Surrogate-model predictions

Within ML-HSE06, a complex of the B_Si substitutional defect and Mg substituting for Si at nearest-neighbour separation in 4H-SiC (space group P63mc) (remark: shallow levels aren't counted) is found to have a depth of the -1/-2 level below the CBM of 1.94 eV.
Within ML-predicted HSE06, a complex of Cl replacing a N atom and S in place of one N atom in wurtzite AlN (remark: shallow levels aren't counted) is found to have an energy of the +3/+2 transition below the conduction band bottom of 1.4 eV.
Within surrogate HSE06, an Ag_Si substitution next to a Cu atom at an interstitial site in silicon (remark: shallow levels aren't counted) is found to have a depth of the 0/-1 level below the CBM of 0.39 eV.
Within surrogate HSE06, C on B's site next to Na on B's site in bulk hexagonal BN (remark: shallow levels aren't counted) is found to have a transition level below conduction band (+1/0) of 4.53 eV.
Within surrogate HSE06, Te occupying one O site and the In_Ga substitutional defect side by side in β-Ga2O3 (remark: shallow levels aren't counted) is found to have a +4/+2 thermodynamic level below the CBM of 3.33 eV.
Al at a Si site paired with substitutional Nb on the Hf sublattice in zircon-type HfSiO4 was studied in ML-estimated HSE06 (remark: shallow levels aren't counted), where its charge transition level (-1/-2) below the conduction band minimum equals 1.68 eV.
A beryllium interstitial beside potassium substituting for gallium in wurtzite GaN was studied in ML-predicted HSE06 (remark: shallow levels aren't counted), where its ε(+1/0) measured down from the conduction band edge equals 2.55 eV.
Within estimated HSE06, a vacancy of Ti next to interstitial Cr in anatase (TiO2) (remark: shallow levels aren't counted) is found to have an energy of the -2/-3 transition below the conduction band bottom of 0.25 eV.
Substitutional Ca on the Zr site as a nearest neighbour of the Co interstitial in HfZrO4 (space group Pc) (an ordered alloy) was studied in estimated HSE06 (remark: shallow levels aren't counted), where its transition level below conduction band (-1/-2) equals 1.06 eV.
Within ML-predicted HSE06, the nearest-neighbour configuration of the Mg monovacancy and Cl on the O sublattice in rock-salt MgO (remark: shallow levels aren't counted) is found to have a transition level below conduction band (+1/0) of 5.82 eV.
Interstitial Na next to interstitial vanadium (V, which isn't a vacancy) in β-Si3N4 (space group P63/m) was studied in ML-predicted HSE06 (remark: shallow levels aren't counted), where its (0/−) thermodynamic transition level below the conduction band edge equals 1.01 eV.
The Ca_Si-Zn_Si complex in alpha-quartz SiO2 (space group P3221) was studied in ML-HSE06 (remark: shallow levels aren't counted), where its charge transition level (-1/-2) below the conduction band minimum equals 4.33 eV.
Within ML-estimated HSE06, the In_Cu substitutional defect directly beside a single Sc atom replacing Cu in cuprite Cu2O (remark: shallow levels aren't counted) is found to have a depth of the +2/+1 level below the CBM of 1 eV.